# Properties predicted by machine learning

ML-r2SCAN+rVV10 gives tetragonal Ba$_{4}$Mg$_{3}$Pr$_{2}$Ru$_{9}$Sb$_{12}$ (P$\bar{4}$m2, tetragonal) a reflectance (λ = 550 nm) of 41.3 %. ML-r2SCAN meta-GGA predicts that orthorhombic As$_{4}$Ba$_{3}$Pt$_{4}$ (Pmmm, orthorhombic) has a reflectance (λ = 550 nm) of 38.6 %. ML-r2SCAN meta-GGA predicts that rhombohedral AuBaPdSn (R3m, rhombohedral) has a reflectance (λ = 550 nm) of 50.8 %. ML-r2SCAN meta-GGA gives cubic NbSnTiW (F$\bar{4}$3m, cubic) a reflectance (λ = 550 nm) of 51.9 %. ML-r2SCAN meta-GGA gives tetragonal NScZr (I4$_{1}$/amd, tetragonal) a reflectance (λ = 550 nm) of 43.9 %. ML-r2SCAN meta-GGA predicts that cubic Al$_{2}$NNiTa$_{3}$ (Fd$\bar{3}$m, cubic) has a reflectance (λ = 550 nm) of 49.9 %. ML-r2SCAN meta-GGA predicts that hexagonal CaHf$_{2}$Zn$_{6}$ (P6/mmm, hexagonal) has a reflectance (λ = 550 nm) of 52.3 %. ML-r2SCAN meta-GGA predicts that hexagonal In$_{6}$Pt$_{4}$Sr (P$\bar{6}$m2, hexagonal) has a reflectance (λ = 550 nm) of 65.3 %. ML-r2SCAN meta-GGA gives Ta3PdN (Cmcm) a reflectance (λ = 550 nm) of 55.0 %. ML-r2SCAN meta-GGA predicts that tetragonal Ga$_{3}$GeRh$_{4}$Sr$_{2}$ (P$\bar{4}$m2, tetragonal) has a reflectance (λ = 550 nm) of 58.2 %. ML-r2SCAN meta-GGA predicts that LaHfTaN3 (P21/m) has a reflectance (λ = 550 nm) of 32.7 %. ML-r2SCAN meta-GGA predicts that orthorhombic BaIn$_{3}$Mg$_{2}$ (Cmcm, orthorhombic) has a reflectance (λ = 550 nm) of 66.6 %. ML-r2SCAN meta-GGA gives orthorhombic Al$_{8}$Ir$_{2}$W (Immm, orthorhombic) a reflectance (λ = 550 nm) of 44.7 %. ML-r2SCAN meta-GGA gives cubic CuHf$_{2}$Mo (Fm$\bar{3}$m, cubic) a reflectance (λ = 550 nm) of 54.8 %. ML-r2SCAN meta-GGA predicts that rhombohedral Cu$_{12}$Ge$_{6}$Mg$_{3}$Pt$_{11}$ (R3, rhombohedral) has a reflectance (λ = 550 nm) of 55.8 %. ML-r2SCAN meta-GGA gives tetragonal Ca$_{2}$Ir$_{2}$SiSn (P4mm, tetragonal) a reflectance (λ = 550 nm) of 47.1 %. ML-r2SCAN meta-GGA gives monoclinic HfN$_{6}$Sc$_{3}$Zr$_{2}$ (C2/m, monoclinic) a reflectance (λ = 550 nm) of 60.5 %. ML-r2SCAN meta-GGA predicts that orthorhombic Co$_{10}$Cr$_{2}$IrZn$_{2}$ (Imm2, orthorhombic) has a reflectance (λ = 550 nm) of 61.3 %. ML-r2SCAN meta-GGA gives tetragonal Hf$_{11}$Ir$_{3}$Mo$_{9}$Ta$_{6}$ (P4$_{2}$/mmc, tetragonal) a reflectance (λ = 550 nm) of 57.3 %. ML-r2SCAN meta-GGA gives tetragonal LaN$_{2}$Re (I$\bar{4}$2d, tetragonal) a reflectance (λ = 550 nm) of 35.4 %. ML-r2SCAN+rVV10 gives rhombohedral N$_{8}$Th$_{5}$Y$_{3}$ (R$\bar{3}$m, rhombohedral) a reflectance (λ = 550 nm) of 24.1 %. ML-r2SCAN meta-GGA predicts that Mg8GaAu2 (C2/m) has a reflectance (λ = 550 nm) of 77.0 %. ML-r2SCAN meta-GGA predicts that rhombohedral InIr$_{2}$La$_{3}$Mg$_{2}$Rh (R$\bar{3}$m, rhombohedral) has a reflectance (λ = 550 nm) of 52.6 %. ML-r2SCAN meta-GGA gives monoclinic B$_{46}$MnTa$_{22}$W (C2/m, monoclinic) a reflectance (λ = 550 nm) of 58.0 %.